Estimated by a model fitted to DFT

ML-estimated r2SCAN+rVV10 gives ZnO (112̄0) on top of AlN (112̄0) an ideal work of separation of 4.48 J/m².

ML-estimated r2SCAN+rVV10 predicts that Hf₂Ge (101) on top of cubic C (111) (remark: this method failed a lab check: work of separation) has an ideal work of separation of 5.1 J/m².

ML-estimated r2SCAN+rVV10 predicts that Nb (110) on top of NdPO₄ (001) (remark: this method failed a lab check: work of separation) has an ideal work of separation of 1.57 J/m².

ML-estimated r2SCAN+rVV10 predicts that cubic GeTe (110) on top of YCuO₂ (112̄0) has an ideal work of separation of 0.85 J/m².

ML-estimated r2SCAN+rVV10 gives diamond-structured C (110) covered by K (110) (remark: this method failed its lab check) an ideal work of separation of 1.35 J/m².

ML-estimated r2SCAN+rVV10 predicts that TaS₂ (0001) on top of Nb₃Si₂ (100) has an ideal work of separation of 2.24 J/m².

ML-estimated r2SCAN+rVV10 predicts that Pm-3m HoTl(100) on P4/n SrBr2(001) (remark: this method failed a lab check: work of separation) has an ideal work of separation of 0.92 J/m².

ML-estimated r2SCAN+rVV10 gives Ni₃Si (100) on top of IrGe (001) an ideal work of separation of 3.86 J/m².